Estimates from a network trained on simulations for known or invented materials.

ML-DFT (r2SCAN) run on Ti2Nb in #11 finished: unscreened plasma energy of free electrons = 2.99 eV
ML-DFT (r2SCAN) run on Fe5Ir in P4/mmm finished: unscreened plasma energy of free electrons = 5.31 eV
ML-DFT (r2SCAN) run on Pt5AgZn6 in #65 finished: unscreened plasma energy of free electrons = 6.99 eV
ML-DFT (r2SCAN) run on Pd3Sb in Pmmn finished: unscreened plasma energy of free electrons = 5.43 eV
ML-DFT (r2SCAN) run on CaCu3Zn2 in #63 finished: unscreened plasma energy of free electrons = 4.85 eV
ML-DFT (r2SCAN) run on Sr9Ca2Al3Ga38Au4 in #6 finished: unscreened plasma energy of free electrons = 3.58 eV
ML-DFT (r2SCAN) run on Cu2Ag2Al15 in #128 finished: unscreened plasma energy of free electrons = 7.42 eV
ML-DFT (r2SCAN) run on Zr5Ni2Pd in #140 finished: unscreened plasma energy of free electrons = 2.21 eV
ML-DFT (r2SCAN) run on Ti2NbHg in #216 finished: unscreened plasma energy of free electrons = 3.68 eV
ML-DFT (r2SCAN) run on HfZr3Cu2 in P4/mmm finished: unscreened plasma energy of free electrons = 3.68 eV
ML-DFT (r2SCAN) run on Mo2Rh6Si in #225 finished: unscreened plasma energy of free electrons = 3.89 eV
ML-DFT (r2SCAN) run on Mo2V3Ni in #194 finished: unscreened plasma energy of free electrons = 3.26 eV
ML-DFT (r2SCAN) run on CaScAu2 in Fm-3m finished: unscreened plasma energy of free electrons = 6.06 eV
ML-DFT (r2SCAN) run on AlVMnFe in #99 finished: unscreened plasma energy of free electrons = 3.33 eV
ML-DFT (r2SCAN) run on CaCr3Ru in Pmmm finished: unscreened plasma energy of free electrons = 2.79 eV
ML-DFT (r2SCAN) run on GeCoRh in I4mm finished: unscreened plasma energy of free electrons = 4.18 eV